Machine-learning estimates, not calculations

I4/mcm Co$_2$B(211)/I-42d CuAlS$_2$(110) stack by ML-r²SCAN+rVV10 (remark: this method failed a lab check: work of separation) => ideal work of separation 1.67 J/m2